Q: What does ML-r2SCAN+rVV10 give for bilayer BiCl<sub>3</sub> (space group 12) (remark: this method failed a lab check)?
A: The work of adhesion (W<sub>ad</sub>) is 0.192 J/m2.